Estimates, from a fitted model

Each compound, then its ML-estimated band gap [electronvolts]
SiSn2TeO3 | 1.95
SrReH9 | 3.73
La0.66Y0.34H3 | 2.14
Li3NbSi4N8 | 4.03
Ga0.26In0.74As0.9Sb0.1 | 0.47
La1.31Y0.69O3 | 5.23
CsHS | 4.45
Sr8.007Sc7.949Si1.7366Ge0.3065Se24 | 1.74
PtFeMo3S8 | 0.49
AlTl4Ga3Se8 | 1.79
Sr2Mg0.99Ru0.01As2H4O10 | 4.91
CsFe2BiO5 | 1.90
SmGd6Pb7IO23 | 2.79
RbNb3(ZrO6)2 | 3.73
Na0.97Cs0.03LiZnS2 | 3.43
VS1.79Te0.21 | 0.37